Surrogate-model predictions for known or invented materials (not first-principles results):

We ran ML-r2SCAN meta-GGA on a-Al2O3 covered by Mo3Ca (remark: a learned potential made the glass) and found that its unrelaxed work of adhesion is 2.27 J/m².
When the (001) surface of Na11Zn2O8 [Pmm2] is calculated with ML-r2SCAN meta-GGA, the E_surf is 0.48 J/m².